Formula, Space group, System, Functional, Remark, Result
Cu3Ca5, I4/mcm, -, ML-DFT (r2SCAN), -, plasma energy ħω_p 2.96 eV
P42/mnm TaO2(110) on I4/mmm Ba2ZrO4(001), -, -, ML-r2SCAN+rVV10 with HSE06 band edges, this method failed a lab check, Φ_Bn 0.96 eV
Si4H7TeN, P-1, -, ML-r2SCAN+rVV10, without LO-TO splitting, top zone-centre optical mode 2586 cm^-1
SrOs2O6, P3m1, -, ML-DFT (r2SCAN), -, estimated VBM–CBM gap 0.65 eV
HfH2 (112) deposited on IrF3 (01-12), -, -, ML-r2SCAN+rVV10 with HSE06 band edges, this method failed a lab check, Φ_Bn 2.37 eV
W(110) on ZnTiO3(10−14) (ilmenite structure), -, -, ML-r2SCAN+rVV10 with HSE06 band edges, -, Φ_Bn 1.16 eV
Li2O (111) (antifluorite type) covered by CoAl (110), -, -, ML-r2SCAN+rVV10 with HSE06 band edges, -, Φ_Bn 5.33 eV
HfAl2, Fd-3m, "Al migration by the vacancy mechanism, path: the easiest", ML-r2SCAN on a learned potential's paths, -, activation energy for migration 0.69 eV
HfSrS3, C2/m, -, ML-hybrid DFT (HSE06), -, estimated VBM–CBM gap 2.05 eV
InYBr3Cl4, P2/c, -, ML-r2SCAN+rVV10, -, estimated VBM–CBM gap 0.91 eV
WCo2Mg, Pm, (011) surface, ML-DFT (r2SCAN), -, workfunction 3.91 eV
CoSi (001) (FeSi type) covered by Ru (0001), -, -, ML-r2SCAN+rVV10, this method failed a lab check, work of separation W_sep 4.39 J m-2